Estimated by a model fitted to DFT

{"compound": "cubic Ra (110)/orthorhombic BaPd (010)", "method": "estimated r2SCAN+rVV10", "interfacial work of separation [J/m^2]": 0.65}
{"compound": "Cmcm ZrTe5(021) on Pm-3m Ca3SnO(110)", "method": "estimated r2SCAN+rVV10", "remark": "this method failed a lab check: work of separation", "interfacial work of separation [J/m^2]": 1.17}